ML estimates for known or invented materials:

ML-DFT (r2SCAN) run on Sr3BaCu4O8 (Pmc21) finished: ν = 0.289